Values estimated by a neural network for materials that may not exist.

We ran ML-HSE on a native O interstitial in Zr2CuO5 (Cmcm) (remark: further charges may be stable) and found that its transition level below conduction band (+1/0) is 2.8 eV. When Si replacing Al in GaAlCu2S4 (I-4) is calculated with ML-r2SCAN with HSE06 band edges (remark: further charges may be stable), the transition level below conduction band (+1/0) is 0.4 eV. We ran ML-DD-RSH-CAM on a H interstitial defect in CeMgN2 (R-3m) (remark: further charges may be stable) and found that its transition level below conduction band (+1/0) is 0.5 eV. When Ir replacing Cu in TiCuNaS3 (Pnma) is calculated with ML-r2SCAN with HSE06 band edges (remark: further charges may be stable), the transition level below conduction band (+1/0) is 0.4 eV. We ran ML-r2SCAN with HSE06 band edges on Si on N's site in Ca3AlN3 (P21/c) (remark: further charges may be stable) and found that its transition level below conduction band (+1/0) is 2.3 eV. When N on O's site in MoO3 (P21/m) is calculated with ML-HSE (remark: further charges may be stable), the transition level below conduction band (+1/0) is 2.1 eV. We ran ML-HSE on Se replacing P in Ca3Si2P4 (P21/c) (remark: further charges may be stable) and found that its transition level below conduction band (+1/0) is 0.0 eV. We ran ML-r2SCAN with HSE06 band edges on a Ta-site vacancy in Ta2PdO6 (C2/m) (remark: further charges may be stable) and found that its transition level below conduction band (+1/0) is 2.3 eV. When Al replacing Mg in melilite-type MgSr2Ge2O7 is calculated with ML-HSE (remark: further charges may be stable), the transition level below conduction band (+1/0) is 0.4 eV. When La vacancy in LaHoS3 (P21/m) is calculated with ML-DD-RSH-CAM (remark: further charges may be stable; 4f levels left out), the transition level below conduction band (+1/0) is 1.1 eV. We ran ML-r2SCAN+rVV10 with HSE06 band edges on O replacing Bi in Bi2MgBa2 (Cmc21) (remark: further charges may be stable) and found that its transition level below conduction band (+1/0) is 0.3 eV. When an O-site vacancy in CaNiC2O6 (R-3) is calculated with ML-r2SCAN with HSE06 band edges (remark: further charges may be stable), the transition level below conduction band (+1/0) is 3.3 eV. When P replacing Si in SiSe2 (P21/c) is calculated with ML-DD-RSH-CAM (remark: further charges may be stable), the transition level below conduction band (+1/0) is 1.7 eV. When As replacing O in Ti3Ba4O10 (Fmm2) is calculated with ML-r2SCAN with HSE06 band edges (remark: further charges may be stable), the transition level below conduction band (+1/0) is 1.4 eV. We ran ML-HSE on a H interstitial defect in ZrZnO3 (P21) (remark: further charges may be stable) and found that its transition level below conduction band (+1/0) is 0.8 eV. When Si replacing Al in Al2Cu2TeSe3 (C2) is calculated with ML-r2SCAN+rVV10 with HSE06 band edges (remark: further charges may be stable), the transition level below conduction band (+1/0) is 0.5 eV.